Machine-learning estimates, not calculations

compound  functional  remark  result
MoP<sub>2</sub>(111) on top of Gd<sub>2</sub>BiO<sub>2</sub>(001)  estimated r²SCAN+rVV10  -  work of separation (WoS) 2.6 J/m^2
Tb(0001) on top of PtSe<sub>2</sub>(0001)  estimated r²SCAN+rVV10  -  work of separation (WoS) 2.44 J/m^2
Ta<sub>4</sub>AlC<sub>3</sub>(0001) on top of MoB(001)  estimated r²SCAN+rVV10  -  work of separation (WoS) 5.46 J/m^2
Fm-3m Pd(110) on I41/amd Mo2N(100)  estimated r²SCAN+rVV10  -  work of separation (WoS) 3.55 J/m^2
FeNi(101) on top of Nb<sub>5</sub>N<sub>6</sub>(0001)  estimated r²SCAN+rVV10  -  work of separation (WoS) 2.27 J/m^2
VNi<sub>3</sub>(001) on top of RuAl<sub>2</sub>(001)  estimated r²SCAN+rVV10  this method failed a lab check: work of separation  work of separation (WoS) 4.5 J/m^2
V<sub>5</sub>Si<sub>3</sub>(100) on top of AgI(100)  estimated r²SCAN+rVV10  this method failed a lab check: work of separation  work of separation (WoS) 2.09 J/m^2
PtTe(0001) on top of BAs(111)B  estimated r²SCAN+rVV10  this method failed a lab check: work of separation  work of separation (WoS) 0.96 J/m^2
Co(0001) bonded to Hf-terminated HfB<sub>2</sub>(0001)  estimated r²SCAN+rVV10  this method has passed no lab check, and failed one on pairs that react  interfacial cleavage energy 5.18 J/m^2
NdMg<sub>2</sub>(111) on top of AlB2-type YSi<sub>2</sub>(10-11)  estimated r²SCAN+rVV10  -  work of separation (WoS) 2.04 J/m^2
Pd<sub>2</sub>Si(0001) on top of cubic C(111)  estimated r²SCAN+rVV10  this method failed a lab check: work of separation  work of separation (WoS) 4.08 J/m^2
NiMnSb(111) on top of MgO<sub>2</sub>H<sub>2</sub>(0001)  estimated r²SCAN+rVV10  this method failed a lab check: work of separation  work of separation (WoS) 0.7 J/m^2
ThNi<sub>2</sub>(10-10) on top of RuAl(100)  estimated r²SCAN+rVV10  -  work of separation (WoS) 5.19 J/m^2
Ni<sub>3</sub>C(01-12) on top of NbSb<sub>2</sub>(001)  estimated r²SCAN+rVV10  -  work of separation (WoS) 3.68 J/m^2
ZrPtGe(001) on top of YCu<sub>5</sub>(0001)  estimated r²SCAN+rVV10  -  work of separation (WoS) 3.33 J/m^2
Immm V3B4(001) on P4/nmm LaOCl(001)  estimated r²SCAN+rVV10  this method failed a lab check: work of separation  work of separation (WoS) 1.03 J/m^2